Machine-learning estimates, not calculations

{"formula": "Fm-3m Th(111) on P-3m1 Hf2N2S(0001)", "xc": "estimated r²SCAN+rVV10", "remark": "this method failed a lab check: work of separation", "ideal work of separation (W_sep) [J/m^2]": 2.73}
{"formula": "Pnma Cr3C2(001) on I-4 Zr3Te(100)", "xc": "estimated r²SCAN+rVV10", "ideal work of separation (W_sep) [J/m^2]": 3.69}
{"formula": "PdTe(10-10)/IrF₃(10-14) junction", "xc": "estimated r²SCAN+rVV10", "remark": "this method failed a lab check: work of separation", "ideal work of separation (W_sep) [J/m^2]": 1.75}
{"formula": "Pm-3n W(111) on I4/mmm TaNi2(110)", "xc": "estimated r²SCAN+rVV10", "ideal work of separation (W_sep) [J/m^2]": 5.23}
{"formula": "Pd₂B(110)/SnO₂(110) junction", "xc": "estimated r²SCAN+rVV10", "remark": "this method failed a lab check: work of separation", "ideal work of separation (W_sep) [J/m^2]": 1.44}
{"formula": "R-3 NaBiO3(0001) on Pcca BiGaO3(010)", "xc": "estimated r²SCAN+rVV10", "ideal work of separation (W_sep) [J/m^2]": 0.62}
{"formula": "LaSn₃(111)/LaGa₂(0001) junction", "xc": "estimated r²SCAN+rVV10", "ideal work of separation (W_sep) [J/m^2]": 2.01}
{"formula": "BaBr₂(001)/SbI₃(01-12) junction", "xc": "estimated r²SCAN+rVV10", "ideal work of separation (W_sep) [J/m^2]": 0.25}
{"formula": "Sc₄C₃(110)/BaSnO₃(110) junction", "xc": "estimated r²SCAN+rVV10", "ideal work of separation (W_sep) [J/m^2]": 3.31}
{"formula": "YGe(001)/VH₂(110) junction", "xc": "estimated r²SCAN+rVV10", "ideal work of separation (W_sep) [J/m^2]": 1.9}
{"formula": "Ir(110)/YIr₂(110) junction", "xc": "estimated r²SCAN+rVV10", "ideal work of separation (W_sep) [J/m^2]": 5.91}
{"formula": "interface between Cd(0001) and YAlO₃(010)", "xc": "estimated r²SCAN+rVV10", "remark": "this method failed a lab check: a work of adhesion's change between two substrates", "separation work [J/m^2]": 1.21}
{"formula": "I4/mcm Mo2B(211) on P-6m2 WC(10-11)", "xc": "estimated r²SCAN+rVV10", "ideal work of separation (W_sep) [J/m^2]": 5.22}
{"formula": "VTc(110)/CrB₄(101) junction", "xc": "estimated r²SCAN+rVV10", "ideal work of separation (W_sep) [J/m^2]": 4.57}
{"formula": "TaN(10-10) [P-6m2]/SiC₂N₄(110) junction", "xc": "estimated r²SCAN+rVV10", "remark": "this method failed a lab check: work of separation", "ideal work of separation (W_sep) [J/m^2]": 0.94}
{"formula": "MnPt(101)/AlTi₄N₃(0001) junction", "xc": "estimated r²SCAN+rVV10", "ideal work of separation (W_sep) [J/m^2]": 4.57}